ML-DFT (r2SCAN) gives Mn3NiGe3Au5 in I-43m an absorption of a small sphere in water (700 to 1350 nm) of 5.56 μm²/μm³.
ML-DFT (r2SCAN) predicts that Y2ZrSbN in Cmcm has an absorption of a small sphere in water (700 to 1350 nm) of 7.56 μm²/μm³.
ML-DFT (r2SCAN) gives Pd3Zn11 in Immm an absorption of a small sphere in water (700 to 1350 nm) of 3.31 μm²/μm³.
ML-DFT (r2SCAN) predicts that Mg3Cu4Ge in P4/mmm has an absorption of a small sphere in water (700 to 1350 nm) of 4.07 μm²/μm³.
ML-DFT (r2SCAN) predicts that Sr3Mg3GePd3W3 in P21/c has an absorption of a small sphere in water (700 to 1350 nm) of 5.89 μm²/μm³.
ML-DFT (r2SCAN) predicts that SrCuAu in Cmcm has an absorption of a small sphere in water (700 to 1350 nm) of 7.79 μm²/μm³.
ML-DFT (r2SCAN) gives Au2Mg2In3 in C2/m an absorption of a small sphere in water (700 to 1350 nm) of 2.80 μm²/μm³.
ML-DFT (r2SCAN) predicts that Hf2ZrPdCu2Zn3 in Amm2 has an absorption of a small sphere in water (700 to 1350 nm) of 5.86 μm²/μm³.